Surrogate-model predictions

With surrogate r2SCAN+rVV10, we obtain for the I4/mmm HfH2 (101)/P4_2/mnm ZnF2 (101) interface (remark: this method failed a lab check: work of separation) an interface separation energy of 1.65 J m-2. With surrogate r2SCAN+rVV10, we obtain for the P6/mmm La10Si8O3 (10-10)/I4/mmm MoSi2 (001) interface an interface separation energy of 2.3 J m-2. Calculations on the Im-3m Li (110)/P4/nmm BiOBr (001) interface with surrogate r2SCAN+rVV10 (remark: this method failed a lab check: work of separation) yield an interface separation energy of 0.78 J m-2. With surrogate r2SCAN+rVV10, we obtain for Pm-3m HoRh(100) on C2/m Nb2Se(001) an interface separation energy of 2.49 J m-2. With surrogate r2SCAN+rVV10, we obtain for Pt(001) on Si2N2O(010) (sinoite structure) (remark: this method failed its lab check) a work of interfacial separation per unit area of 2.32 J m-2. Calculations on the Pm-3m ErMg (110)/Pm-3m LiTl (100) interface with surrogate r2SCAN+rVV10 yield an interface separation energy of 1.74 J m-2. Calculations on the Pnma NiSi (001)/P4/mmm FePt (001) interface with surrogate r2SCAN+rVV10 yield an interface separation energy of 4.71 J m-2. Calculations on the P6/mmm VB2 (10-11)/Pnma Ru4Si3 (001) interface with surrogate r2SCAN+rVV10 yield an interface separation energy of 3.49 J m-2.